Machine-learning estimates, not calculations

estimated HSE06 hybrid DFT gives the Co–Li complex (Coᵢ–Liᵢ) in monoclinic HfO₂ a binding energy (positive if they attract) (Co_i(-1) + Li_i(-1) → Co_i–Li_i(-2)) of 0.25 eV.
surrogate HSE06 hybrid DFT gives Ge on Sc's site next to Hf on Sc's site in cubic Sc2O3 in Ia-3 a binding energy (positive if they attract) (Ge_Sc(-1) + Hf_Sc(+1) → Ge_Sc–Hf_Sc(0)) of 0.42 eV.
ML-predicted HSE06 hybrid DFT gives the Nb–Y complex (Nb_Mo–Y_Mo) in 2H-MoS₂ (remark: shallow levels aren't counted) a transition level above valence band (-1/-2) of 0.41 eV.
surrogate HSE06 hybrid DFT gives the N–F complex (N_O–Fᵢ) in beta-Ga₂O₃ in C2/m a binding energy (positive if they attract) (N_O(+1) + F_i(-1) → N_O–F_i(0)) of 1.11 eV.
ML-predicted HSE06 hybrid DFT predicts that N on O's site next to interstitial Be in wurtzite BeO in P63mc has a binding energy (positive if they attract) (N_O(-1) + Be_i(-2) → N_O–Be_i(-3)) of -0.82 eV.
ML-predicted HSE06 hybrid DFT gives the P–Si complex (P_Ga–Si_Ga) in hexagonal GaN a binding energy (positive if they attract) (P_Ga(0) + Si_Ga(+1) → P_Ga–Si_Ga(+1)) of 0.33 eV.
ML-estimated HSE06 hybrid DFT gives Sn on La's site next to interstitial H in hexagonal La2O3 in P-3m1 (remark: shallow levels aren't counted) a transition level above valence band (+2/0) of 3.06 eV.
ML-HSE06 hybrid DFT gives the W–Cu complex (W_Zr–Cuᵢ) in HfZrO₄ in Pc (atomically ordered alloy) a binding energy (positive if they attract) (W_Zr(0) + Cu_i(-1) → W_Zr–Cu_i(-1)) of 0.86 eV.
surrogate HSE06 hybrid DFT predicts that the Al–Ta complex (Al_Zr–Ta_Zr) in monoclinic ZrO₂ has a binding energy (positive if they attract) (Al_Zr(+1) + Ta_Zr(+1) → Al_Zr–Ta_Zr(+2)) of 0 eV.
estimated HSE06 hybrid DFT predicts that the Se–Zn complex (Se_Si–Zn_C) in β-SiC (remark: shallow levels aren't counted) has a transition level above valence band (+2/+1) of 0.2 eV.
ML-estimated HSE06 hybrid DFT predicts that the Be–K complex (Be_Al–K_Al) in θ-Al₂O₃ has a binding energy (positive if they attract) (Be_Al(+1) + K_Al(+1) → Be_Al–K_Al(+2)) of 1.53 eV.
ML-predicted HSE06 hybrid DFT predicts that the C–C complex (Cᵢ–Cᵢ) in cubic Y₂O₃ has a binding energy (positive if they attract) (C_i(+2) + C_i(+2) → C_i–C_i(+4)) of 0.87 eV.
ML-predicted HSE06 hybrid DFT gives interstitial vanadium diffusion in rutile SnO₂ (q = +5) a migration barrier of 0.65 eV.
ML-estimated HSE06 hybrid DFT predicts that a vacancy of Ge next to interstitial Cr in alpha-quartz GeO2 in P3121 (remark: shallow levels aren't counted) has a transition level above valence band (-2/-3) of 5.46 eV.
ML-estimated HSE06 hybrid DFT gives the As–Ba complex (As_Si–Ba_Si) in quartz (SiO₂) in P3₂21 a binding energy (positive if they attract) (As_Si(0) + Ba_Si(-2) → As_Si–Ba_Si(-2)) of 0.69 eV.
estimated r2SCAN meta-GGA gives Si migration by the interstitial mechanism in LaAlO3 in R-3c (rhombohedral, charge +4) a migration barrier of 2.09 eV.
ML-r2SCAN meta-GGA gives interstitial Si diffusion in zinc-blende CdTe (q = 0) a migration barrier of 0.55 eV.
ML-predicted HSE06 hybrid DFT predicts that In on Mg's site next to S on O's site in MgO in Fm-3m has a binding energy (positive if they attract) (In_Mg(0) + S_O(0) → In_Mg–S_O(0)) of 0.29 eV.
ML-HSE06 hybrid DFT predicts that the Sr–F complex (Sr_In–Fᵢ) in bixbyite In₂O₃ has a binding energy (positive if they attract) (Sr_In(0) + F_i(0) → Sr_In–F_i(0)) of 0.87 eV.
estimated HSE06 hybrid DFT predicts that interstitial Ta diffusion in wurtzite AlN (q = 0) has a migration barrier of 1.68 eV.
ML-estimated HSE06 hybrid DFT predicts that the Sn–Co complex (Sn_B–Coᵢ) in BN in F-43m has a binding energy (positive if they attract) (between neutral defects) of 2.4 eV.
ML-predicted HSE06 hybrid DFT gives Ge on Si's site next to interstitial Mn in diamond cubic Si in Fd-3m (remark: shallow levels aren't counted) a transition level above valence band (+2/+1) of 0.34 eV.
ML-HSE06 hybrid DFT gives the Sn–Ti complex (Sn_Ca–Ti_Ca) in alpha-CaF₂ (remark: shallow levels aren't counted) a transition level below conduction band (+4/+3) of 5.95 eV.
surrogate HSE06 hybrid DFT predicts that the Hf–Li complex (Hf_In–Liᵢ) in InGaZnO₄ in P2/m (atomically ordered alloy) has a binding energy (positive if they attract) (Hf_In(+1) + Li_i(+1) → Hf_In–Li_i(+2)) of -0.23 eV.